Estimated by a model fitted to DFT

crystal & space group & system & method & remark & result \\
\hline
4H-SiC & P63mc & interstitial H next to interstitial Na & ML-predicted HSE06 & shallow levels aren't counted & ε(+2/0) above the valence band maximum 1.28 eV \\
β-Si3N4 & P63/m & 1NN complex of an extra K atom between lattice sites with one Mg atom in place of a host Si atom & ML-HSE06 & - & binding energy for all-neutral constituents 6.01 eV \\
monoclinic HfO2 & - & nearest-neighbour pair of the Li_Hf substitutional defect and a single Li interstitial & ML-estimated HSE06 & - & pair binding energy at total charge +2 0.49 eV \\
ZnSe & F-43m & C substituting Se and migrating via a Se vacancy with charge +2, zinc-blende & ML-estimated HSE06 & - & migration enthalpy 1.74 eV \\
monoclinic ZrO2 & - & interstitially diffusing Pt in the +4 charge state & surrogate HSE06 & - & activation energy for migration 3.06 eV \\
MgO & Fm-3m & Ga in place of one Mg atom beside C in place of one O atom & surrogate HSE06 & - & pair binding energy at total charge 0 1.58 eV \\
ceria (CeO2) & Fm-3m & Mn interstitial directly beside one Li atom in an interstitial position & ML-predicted HSE06 & - & energy released by the reaction Li_i(+1) + Mn_i(+3) → Li_i–Mn_i(+4) -0.05 eV \\
zinc-blende ZnS & - & Sn_Zn substitutional defect directly beside the N_S substitutional defect & ML-HSE06 & shallow levels aren't counted & transition level above valence band (+1/-1) 2.45 eV \\